| Compound | Functional | Unrelaxed work of separation [J/m²] |
|---|---|---|
| Sb(0001)/ML WSe2 | ML-r²SCAN+rVV10 | 0.3 |
| Ni(111)/ML PtSe2 | ML-r²SCAN+rVV10 | 1.6 |
| monolayer PtTe2 on ZrTe2 | ML-r²SCAN+rVV10 | 0.3 |
| monolayer SnS2 on Cu(100) | ML-r²SCAN+rVV10 | 3.9 |
| monolayer InSe on Ca2N | ML-r²SCAN+rVV10 | 2.4 |
| Ti2CCl2/ML ZrSe3 | ML-r²SCAN+rVV10 | 0.3 |
| monolayer Sb2Te3 on Zn(10-10) | ML-r²SCAN+rVV10 | 0.4 |
| monolayer Sb2Te3 on Td-WTe2 | ML-r²SCAN+rVV10 | 0.3 |
| Cd(10-10)/ML GaTe | ML-r²SCAN+rVV10 | 0.3 |
| TaC(100)/ML PtTe2 | ML-r²SCAN+rVV10 | 1.0 |
| TiTe2/ML MoSe2 | ML-r²SCAN+rVV10 | 0.3 |
| 1T-TaSe2/ML arsenene | ML-r²SCAN+rVV10 | 0.3 |